Rough figures, taken from calculations and perturbed at random

compound, symmetry, case, functional, rate-limiting migration barrier (in all three dimensions) [eV]
C, Fd-3m, "interstitially diffusing B [+1], diamond-cubic", approximate r2SCAN, 0.58